Properties predicted by machine learning for materials that may not exist (not calculations).

ML-r²SCAN predicts that Ti2PtAl8 (space group P4/mmm) has a plasma frequency of 4.1 eV.
ML-r²SCAN predicts that GdZnTl (space group C2/m) has a plasma frequency of 3.1 eV.
ML-r²SCAN gives Sc8Cu2Al (space group C2/m) a plasma frequency of 1.6 eV.
ML-r²SCAN gives Mg4AgZr2 (space group Cmmm) a plasma frequency of 4.0 eV.
ML-r²SCAN predicts that Zr4Nb4Al3Si2Ni (space group P4/mmm) has a plasma frequency of 2.9 eV.
ML-r²SCAN predicts that EuCo2Al9 (space group P6/mmm) has a plasma frequency of 2.9 eV.
ML-r²SCAN, from the Fermi surface predicts that Ni5As3 (space group C2/c) has a mean plasma frequency of 3.3 eV.
ML-r²SCAN gives La5AgAl4 (space group P4/mmm) a plasma frequency of 2.8 eV.